Rough figures, taken from calculations and perturbed at random

| Compound | Symmetry | Case | Method | Remark | Result |
|---|---|---|---|---|---|
| polar orthorhombic HfO2 | - | first-neighbour pair formed by Al occupying one Hf site and the O monovacancy | approximate HSE06 | - | binding energy (positive if they attract) (Al_Hf(-1) + v_O(0) → Al_Hf–v_O(-1)) 0.33 eV |
| α-Al2O3 | - | C-on-Al substitution with one Cl atom in place of a host O atom as its nearest neighbour | approximate HSE06 | a lower state of C_Al–Cl_O(+3) may be missing; C_Al–Cl_O can rearrange into a lower defect | binding energy with the Fermi level at the valence band's top 0.45 eV |
| α-quartz SiO2 | - | P on Si's site next to S on O's site | approximate HSE06 | - | transition level above valence band (+1/-1) 5.57 eV |
| Hf0.5Zr0.5O2 in hafnia's polar orthorhombic form, with Hf and Zr in alternate (001) planes | - | F_O-Si_Hf complex | approximate HSE06 | - | reaction energy gain for F_O(+1) + Si_Hf(0) → F_O–Si_Hf(+1) 0.87 eV |
| 4H-SiC | - | nearest-neighbor pair of Ga at a Si site and Be on the Si site | approximate HSE06 | - | pair binding energy (Be_Si(-2) + Ga_Si(-1) → Be_Si–Ga_Si(-3)) -1.61 eV |
| β-Ga2O3 | C2/m | Ca_Ga-V_O complex | approximate HSE06 | - | binding energy (positive if they attract) (Ca_Ga(+1) + v_O(+2) → Ca_Ga–v_O(+3)) 0.93 eV |
| InGaZnO4 | P2/m | N_O-Sn_In pair, an ordered alloy | approximate HSE06 | - | ε(+1/0) referenced to the valence band edge 1.55 eV |